Approximate values: calculated results with some random noise added.

For tetragonal NbTe₄(100)/tetragonal AlInAs₂(100) [zincblende (110)] (remark: this method failed a lab check: work of separation), the work of interfacial separation expected from approximate r2SCAN+rVV10 is about 0.13 J/m2.
For the β-Ga₂O₃/β-AlₓIn₁₋ₓGaO₃ (x = 0.5) interface grown on β-Ga₂O₃(001) (remark: this method failed a lab check: barrier for holes), the E_v(β-Ga₂O₃) - E_v(β-Al₀.₅In₀.₅GaO₃) expected from approximate dielectric-dependent hybrid + SOC is -0.1 eV.
The value we adopt for the approximate r2SCAN+rVV10 with HSE06 band edges E_F − E_v at the interface of hexagonal Hf(0001) on tetragonal ZnSnP₂(101) (remark: this method failed a lab check: a barrier's change between two metals on one substrate) is 0.26 eV.
[approximate HSE06] The metastable donor ionization energy (+1/0) for the vacancy-H pair (V_Zr–Hᵢ) in zircon (ZrSiO₄) (remark: the host may rearrange around v_Zr–H_i(+1); the host may rearrange around v_Zr–H_i(0)) is about 5.1 eV.
